Formula & Space group & Case & Theory & Remark & Result \\
\hline
bilayer AlTe$_{3}$ & - & - & ML-r2SCAN+rVV10 & this method failed a lab check & separation work 0.293 J/m^2 \\
cubic Zn$_{4}$SeO$_{3}$ & P-43m & - & ML-r2SCAN & - & average lattice thermal conductivity κ$_{L}$ at 300 K without isotope scattering (Boltzmann transport equation, r2SCAN) 20.5 W/(m·K) \\
Si$_{0.53}$Y$_{0.37}$La$_{0.1}$O$_{0.957}$N$_{0.538}$ glass & - & - & ML-r2SCAN & a learned potential made the glass & estimated bandgap with tail states 3.37 eV \\
NaCr5Se8 & C2/m & (131) surface, from the bulk band edges & ML-r2SCAN+rVV10 & - & valence band maximum below the vacuum level 5.24 eV \\
monoclinic Sm$_{2}$YInO$_{6}$ & P2$_{1}$/c & - & ML-r2SCAN & without LO-TO splitting & ω$_{max}$(Γ) 624 cm^-1 \\
HfN (100)–1L antimonene interface & - & - & ML-r2SCAN+rVV10 with HSE06 band edges & this method failed a lab check & n-type SBH 0.64 eV \\
cubic YPdBi & F-43m & Sn dopant on a Bi site & ML-HSE06 & further charges may be stable & (0/-1) thermodynamic transition level above the valence band edge 0.01 eV \\
NiAl (110) deposited on B-ended ScB$_{2}$ (0001) (aluminium diboride type) & - & - & ML-r2SCAN+rVV10 & this method failed a lab check & work of interfacial separation per unit area 4.34 J/m^2 \\
Fm-3m Cu(111) on F-43m TbNiSb(110), fit 3 & - & - & ML-r2SCAN+rVV10 & this method failed a lab check & interface separation energy 2.40 J/m^2 \\
tetragonal AcU$_{2}$VO$_{10}$ & I4$_{1}$/a & - & ML-r2SCAN & - & estimated energy band gap 2.49 eV \\
InGaAs (In content 68.75%)/HgCdS (Hg content 25%) heterostructure (substrate: InP(001)) & - & - & ML-HSE06 + SOC & this method failed a lab check & valence band offset ΔE$_{v}$ (positive if lower in Hg$_{0.25}$Cd$_{0.75}$S) 1.13 eV \\
CsDySb2Te5 & Pnma & (001) surface & ML-r2SCAN & 4f levels left out & valence band maximum below the vacuum level 4.97 eV \\